Estimated by a model fitted to DFT

Os(10-11) on a W5Si3(100) substrate
functional: estimated r2SCAN+rVV10
work of separation (WoS): 4 J m-2

Ra(110) on an AuSn4(001) substrate
functional: estimated r2SCAN+rVV10
work of separation (WoS): 1.44 J m-2

Pd(100) on a Li(100) substrate
functional: estimated r2SCAN+rVV10
work of separation (WoS): 3.3 J m-2

Ta3AlC2(0001) on a NdGa2(10-11) substrate
functional: estimated r2SCAN+rVV10
work of separation (WoS): 3.44 J m-2

Pnma Sn2S3(001) on P63/mmc BN(0001)
functional: estimated r2SCAN+rVV10
work of separation (WoS): 0.24 J m-2

MgB2(10-11) on a Pt(100) substrate
functional: estimated r2SCAN+rVV10
work of separation (WoS): 4.51 J m-2

P21/m ZrTe3(001) on Pm-3m ScAl3(100)
functional: estimated r2SCAN+rVV10
work of separation (WoS): 1.1 J m-2

Ba3P4(010) on a Cu2HgSiS4(010) substrate
functional: estimated r2SCAN+rVV10
work of separation (WoS): 0.75 J m-2

Tl(0001)/MoN(0001)
functional: estimated r2SCAN+rVV10
remark: this method has passed no lab check, and failed one on pairs that react
interfacial cleavage energy: 1.34 J m-2

ZrSiSe(001) on a Sr4P2O(001) substrate
functional: estimated r2SCAN+rVV10
remark: this method failed a lab check: work of separation
work of separation (WoS): 0.56 J m-2

K(111) on a SrIn2O4(100) substrate
functional: estimated r2SCAN+rVV10
remark: this method failed a lab check: work of separation
work of separation (WoS): 1.61 J m-2

K3Bi(0001) on a LaOS(110) substrate
functional: estimated r2SCAN+rVV10
work of separation (WoS): 0.92 J m-2

R-3m NaHoS2(0001) on Fd-3m C(111)
functional: estimated r2SCAN+rVV10
work of separation (WoS): 0.49 J m-2

Pb(111)/Ta-terminated tungsten carbide-type TaN(0001)
functional: estimated r2SCAN+rVV10
remark: this method has passed no lab check, and failed one on pairs that react
interfacial cleavage energy: 2.97 J m-2

CoAl(110) on a LaH2(111) substrate
functional: estimated r2SCAN+rVV10
work of separation (WoS): 2.11 J m-2

Ru2B3(10-12) on a MnPt(001) substrate
functional: estimated r2SCAN+rVV10
work of separation (WoS): 4.57 J m-2

ZrGe(010) on a Ti5Te4(110) substrate
functional: estimated r2SCAN+rVV10
work of separation (WoS): 1.29 J m-2

ZrB2(10-11) on a LaFeO3(100) substrate
functional: estimated r2SCAN+rVV10
remark: this method failed a lab check: work of separation
work of separation (WoS): 2.32 J m-2

CoGa(111) on an Ir(111) substrate
functional: estimated r2SCAN+rVV10
work of separation (WoS): 4.56 J m-2

TaB2(0001) on a PrCd(111) substrate
functional: estimated r2SCAN+rVV10
work of separation (WoS): 3.24 J m-2

Fe3C(010) on a Ca2V2O7(001) substrate
functional: estimated r2SCAN+rVV10
remark: this method failed a lab check: work of separation
work of separation (WoS): 1.85 J m-2

YZn(111) on a BaMg2Sb2(0001) substrate
functional: estimated r2SCAN+rVV10
remark: this method failed a lab check: work of separation
work of separation (WoS): 1.89 J m-2

ZrW2(100) on an In4Se3(010) substrate
functional: estimated r2SCAN+rVV10
remark: this method failed a lab check: work of separation
work of separation (WoS): 1.96 J m-2

P-3m1 ZrTe2(0001) on P-3m1 Nd2O2S(0001)
functional: estimated r2SCAN+rVV10
remark: this method failed a lab check: work of separation
work of separation (WoS): 0.56 J m-2

PtSi(100) on a CsAu(100) substrate
functional: estimated r2SCAN+rVV10
remark: this method failed a lab check: work of separation
work of separation (WoS): 1.29 J m-2

Pt(001)/MoN(10−11)
functional: estimated r2SCAN+rVV10
remark: this method has passed no lab check, and failed one on pairs that react
interfacial cleavage energy: 3.66 J m-2

Au(001) on B-ended ZrB2(0001) (aluminium diboride structure)
functional: estimated r2SCAN+rVV10
remark: this method has passed no lab check, and failed one on pairs that react
interfacial cleavage energy: 3.06 J m-2

LaYO3(110) on a Cu2O(111) substrate
functional: estimated r2SCAN+rVV10
work of separation (WoS): 1.83 J m-2

Pm-3m SmRh(111) on P-3m1 PtSe2(0001)
functional: estimated r2SCAN+rVV10
work of separation (WoS): 2.04 J m-2

MnAl(001) on a hexagonal GaN(10-10) substrate
functional: estimated r2SCAN+rVV10
remark: this method failed a lab check: work of separation
work of separation (WoS): 2.52 J m-2

PtSi(100) on a GaSb(100) substrate
functional: estimated r2SCAN+rVV10
remark: this method failed a lab check: work of separation
work of separation (WoS): 1.9 J m-2

Im-3m Nb(111) on P-3m1 PdTe2(0001)
functional: estimated r2SCAN+rVV10
work of separation (WoS): 2.92 J m-2